| crystal | method | n-type Schottky barrier [eV] |
|---|---|---|
| W(110) coating on NaTaO3(120) | ML-r2SCAN+rVV10 with HSE06 band edges | 0.12 |